| crystal | space group | case | theory | WF [eV] |
|---|---|---|---|---|
| monoclinic Nb₃Rh₆Zr | P2₁/m | (113) slab | ML-r2SCAN | 4.52 |
| cubic HgNb₃ | Pm3̄n | (211) slab | ML-r2SCAN | 3.99 |